Within ML-DFT-r2SCAN, BaLaPd2P2 (R-3) is found to have an unscreened intraband plasma energy of 3.21 eV.